Q: What does ML-r2SCAN+rVV10 with HSE06 band edges give for R-3c GaF3(01-12) on Cmcm MgTi2O5(001)?
A: The barrier height for holes going from GaF₃ to MgTi₂O₅ is -4.09 eV.

Q: What does ML-r2SCAN+rVV10 with HSE06 band edges give for Rb₂PtC₂(101̄0) on top of SrTiO₃(100), coincidence cell 3?
A: The barrier height for holes going from Rb₂PtC₂ to SrTiO₃ is 2.98 eV.

Q: What does ML-r2SCAN+rVV10 with HSE06 band edges give for BaF₂(110) on top of Ba₃In₂O₆(001)?
A: The barrier height for holes going from BaF₂ to Ba₃In₂O₆ is -3.65 eV.

Q: What does ML-r2SCAN+rVV10 with HSE06 band edges give for Fm-3m HfO2(111) on P4/nmm SnO(001)?
A: The barrier height for holes going from HfO₂ to SnO is -3.17 eV.

Task: estimate the ML-r2SCAN+rVV10 with HSE06 band edges result for F-43m CdS(100) on Pnma SrHfO3(010).
Answer: barrier height for holes going from CdS to SrHfO₃ 0.83 eV

Task: estimate the ML-r2SCAN+rVV10 with HSE06 band edges result for I222 Ag2BaSnS4(001) on P63/mmc WSe2(0001), fit 2.
Answer: barrier height for holes going from Ag₂BaSnS₄ to WSe₂ -0.05 eV

Task: estimate the ML-r2SCAN+rVV10 with HSE06 band edges result for BaZrO₃(110) on top of Ge(111), coincidence cell 3.
Answer: barrier height for holes going from BaZrO₃ to Ge -3.86 eV

Q: What does ML-r2SCAN+rVV10 with HSE06 band edges give for Cu₂CdSiTe₄(110) on top of V₂Se₉(110)?
A: The barrier height for holes going from Cu₂CdSiTe₄ to V₂Se₉ is 0.46 eV.

Task: estimate the ML-r2SCAN+rVV10 with HSE06 band edges result for Bi₂S₃(100) on top of ZnO(112̄0).
Answer: barrier height for holes going from Bi₂S₃ to ZnO 0.71 eV

Task: estimate the ML-r2SCAN+rVV10 with HSE06 band edges result for Ge(100) on top of Ca₂Ge(001).
Answer: barrier height for holes going from Ge to Ca₂Ge 0.06 eV

Task: estimate the ML-r2SCAN+rVV10 with HSE06 band edges result for KF(100) on top of Cu₂HgGeS₄(001).
Answer: barrier height for holes going from KF to Cu₂HgGeS₄ -3.68 eV

Q: What does ML-r2SCAN+rVV10 with HSE06 band edges give for BaF₂(111) on top of GaAs(110)?
A: The barrier height for holes going from BaF₂ to GaAs is -5.58 eV.

Task: estimate the ML-r2SCAN+rVV10 with HSE06 band edges result for In₂S₃(001) on top of BaTe(100).
Answer: barrier height for holes going from In₂S₃ to BaTe -1.10 eV

Q: What does ML-r2SCAN+rVV10 with HSE06 band edges give for Fm-3m KF(100) on I-42d CuGaS2(103)?
A: The barrier height for holes going from KF to CuGaS₂ is -2.75 eV.

Q: What does ML-r2SCAN+rVV10 with HSE06 band edges give for BP(110) on top of LaCoS₃(100) (Pnma)?
A: The barrier height for holes going from BP to LaCoS₃ is 0.06 eV.

Q: What does ML-r2SCAN+rVV10 with HSE06 band edges give for Mg₂GeO₄(110) on top of MgSb₂O₆(001), coincidence cell 2?
A: The barrier height for holes going from Mg₂GeO₄ to MgSb₂O₆ is -0.40 eV.